Approximate values: calculated results with some random noise added.

Note that the approximate r2SCAN with HSE06 band edges Schottky barrier Φ_p for the CoSi/SiGe (110) interface is about 0.24 eV.
Modelling the ErPt3/4H-SiC (000-1) interface (remark: this method failed its lab check; 4f levels left out) with approximate r2SCAN with HSE06 band edges, one finds that the Schottky barrier Φ_p is 1.89 eV.
Applied to ScAs on ZnO(0001) (remark: this method failed its lab check), approximate r2SCAN with HSE06 band edges gives the Schottky barrier Φ_p as about 3.7 eV.
If approximate r2SCAN with hybrid band edges is used for the interface between a-Zr0.7Ti0.3O1.22N0.52 and ML WSe2 (remark: a learned potential made the glass; this method failed its lab check), the resulting valence band offset (barrier for holes) is 1.2 eV.
The valence band offset (barrier for holes) that approximate r2SCAN with hybrid band edges assigns to the interface between a-SiO2 and InGaP2 (remark: a learned potential made the glass; this method failed its lab check) is 4.38 eV.
The table lists the approximate r2SCAN with HSE06 band edges Schottky barrier Φ_p for the Cr3Si/AlGaSb2 (001) interface (remark: this method failed a lab check: a barrier's change between two contacts on one III–V crystal; this method failed a lab check: a barrier's change between two nitrides or other such compounds on Si or Ge) as 1.20 eV.
Result for Dy2O3 (110) [Ia-3] with a K (110) [Im-3m] overlayer (remark: this method failed a lab check: a barrier's change between two metals on one substrate; 4f levels left out), approximate r2SCAN+rVV10 with HSE06 band edges level, Schottky barrier Φ_p: about 3.9 eV.
The predicted Schottky barrier Φ_p for the Bi (0001)–ML PbI2 interface (remark: this method failed a lab check: a barrier's change between two contacts, against spectra), using approximate r2SCAN+rVV10 with HSE06 band edges, is 3.28 eV.
Applied to ZnS (111)A [F-43m] with a PtSe2 (0001) [P-3m1] overlayer (remark: this method failed a lab check: a barrier's change between two metals on one substrate), approximate r2SCAN+rVV10 with HSE06 band edges gives the Schottky barrier Φ_p as about 1.45 eV.
The approximate r2SCAN+rVV10 with HSE06 band edges Schottky barrier Φ_p for the Ru (10-10)–ML WSSe (S side down) interface (remark: this method failed a lab check: a barrier's change between two contacts, against spectra) is 0.9 eV.
Entry for Mg on GaAs(110) (remark: this method failed a lab check: a barrier's change between two contacts on one III–V crystal; this method failed a lab check: a barrier's change between two nitrides or other such compounds on Si or Ge): approximate r2SCAN with HSE06 band edges Schottky barrier Φ_p = about 0.7 eV.
The approximate r2SCAN+rVV10 with HSE06 band edges functional places the Schottky barrier Φ_p for CaF2 (111) [Fm-3m] with a Hf5Ge3 (0001) [P63/mcm] overlayer (remark: this method failed a lab check: a barrier's change between two metals on one substrate) at 7.7 eV.
For the NbC/F-terminated diamond (110) interface (remark: this method failed its lab check), the Schottky barrier Φ_p at the approximate r2SCAN with HSE06 band edges level of theory is about 5.12 eV.
If approximate r2SCAN with HSE06 band edges is used for the Cr/AlGaN2 (10-10) interface (remark: this method failed its lab check), the resulting Schottky barrier Φ_p is 2.6 eV.
What does approximate r2SCAN with HSE06 band edges give for the Schottky barrier Φ_p of TaZr on amorphous SiO2 (remark: a learned potential made the glass; doubtful)? about 5.2 eV.
Next is NiZn on β-Ga2O3(100) (remark: this method failed its lab check), where approximate r2SCAN with HSE06 band edges puts the Schottky barrier Φ_p at about 3.50 eV.
